Surrogate-model predictions

monoclinic HfO2, nearest-neighbour pair of interstitial Cu and F substituting for O
functional: ML-predicted HSE06
remark: shallow levels aren't counted
energy of the +3/+2 transition above the valence band top: 2.07 eV